Machine-learning estimates, not calculations

Pm-3n Mo<sub>3</sub>Si(110)/P6<sub>3</sub>/mcm Hf<sub>5</sub>Al<sub>3</sub>N(10-10) junction by ML-estimated r2SCAN+rVV10 -> ideal work of separation (W<sub>sep</sub>) 4.24 J/m²
Fd-3m MgRh<sub>2</sub>O<sub>4</sub>(100)/I-42d CdSiAs<sub>2</sub>(101) junction by ML-estimated r2SCAN+rVV10 -> ideal work of separation (W<sub>sep</sub>) 1.49 J/m²
P6<sub>3</sub>/mmc Hf(10-10)/Pmn2<sub>1</sub> Ag<sub>3</sub>PS<sub>4</sub>(010) junction by ML-estimated r2SCAN+rVV10 (remark: this method failed a lab check: work of separation) -> ideal work of separation (W<sub>sep</sub>) 3.03 J/m²
Ir(001)/B-terminated ScB<sub>2</sub>(0001) stack by ML-estimated r2SCAN+rVV10 (remark: this method has passed no lab check, and failed one on pairs that react) -> separation work 5.89 J/m²
P-6m2 WC(10-10) on P4/nmm CaHBr(001) by ML-estimated r2SCAN+rVV10 (remark: this method failed a lab check: work of separation) -> ideal work of separation (W<sub>sep</sub>) 0.28 J/m²
P4<sub>2</sub>/mnm CrO<sub>2</sub>(100)/P-6m2 WC(11-20) junction by ML-estimated r2SCAN+rVV10 -> ideal work of separation (W<sub>sep</sub>) 2.7 J/m²
P4<sub>1</sub>2<sub>1</sub>2 TeO<sub>2</sub>(101)/R-3m RbLaSe<sub>2</sub>(10-14) junction by ML-estimated r2SCAN+rVV10 -> ideal work of separation (W<sub>sep</sub>) 0.69 J/m²
Pbam Ru5Si3(110) on Pm-3m TlBr(110) by ML-estimated r2SCAN+rVV10 (remark: this method failed a lab check: work of separation) -> ideal work of separation (W<sub>sep</sub>) 1.28 J/m²